Approximate values: calculated results with some random noise added.

The approximate HSE06 with spin–orbit coupling data give the segregation energy relative to the bulk for the As-on-Si substitution with 7 Ti and 1 Si neighbours in the film of the a-Ti$_{0.50}$Si$_{0.50}$-on-Si contact (site 5, sample 4) as about -1.03 eV.
Density functional theory with approximate r2SCAN (VASP, unrelaxed, k points: 4) puts the segregation energy relative to the bulk for the Al-for-Si substitution in layer 5 of a-Ti$_{0.33}$(Si,Ge)0.67/Si$_{0.5}$Ge$_{0.5}$ interface sample 4 (site 1, NN: 1 Ge + 3 Si) at -0.2 eV.
We report the approximate r2SCAN (VASP, unrelaxed, k points: 2) segregation energy relative to the bulk for P in a void of the film (site 3, with 2 Ti, 2 Ge and 2 Si as neighbours) at a contact of amorphous Ti0.50(Si,Ge)0.50 on Si0.5Ge0.5, sample 17 as about -0.2 eV.
The predicted segregation energy relative to the bulk for B at void site 1 (no neighbors) in the film of an a-Ti$_{0.50}$(Si,Ge)0.50/Si$_{0.5}$Ge$_{0.5}$ contact (sample 15), using approximate r2SCAN (VASP, relaxed), is about 0.3 eV.
Within the approximate r2SCAN (VASP, relaxed) approximation, the segregation energy relative to the bulk for Ga for Si in the film (site 10, with 7 Ni and 2 Si as neighbours) at a contact of amorphous Ni0.50Si0.50 on Si, sample 3 takes the value -0.85 eV.
For reference, the approximate HSE06 with spin–orbit coupling segregation energy relative to the bulk for the antimony impurity occupying silicon site 1 in plane 2, surrounded by 4 Si, at an amorphous Mo$_{0.33}$Si$_{0.67}$ contact on silicon (sample 4) is about -1.0 eV.
The table lists the approximate HSE06 with spin–orbit coupling segregation energy relative to the bulk for S_Ge on the film side of the a-Ti$_{0.50}$(Si,Ge)0.50/Si$_{0.5}$Ge$_{0.5}$ contact (sample 4, site 9, neighbors: 5 Ti + 1 Ge + 2 Si) as -2.25 eV.
The segregation energy relative to the bulk obtained with approximate HSE06 with spin–orbit coupling for the Si-site Ga impurity in the amorphous overlayer of Ti$_{0.62}$(Si,Ge)0.38/Si$_{0.5}$Ge$_{0.5}$ contact sample #4 (site #4, neighbors Ti ×6, Ge ×2, Si ×2) is about -0.44 eV.
With exchange and correlation described by approximate r2SCAN (Ansatz, on VASP's structure, k points: 4), the segregation energy relative to the bulk for As for Si in the film (site 8, with 6 Ti and 2 Si as neighbours) at a contact of amorphous Ti0.62Si0.38 on Si, sample 1 is about -0.83 eV.
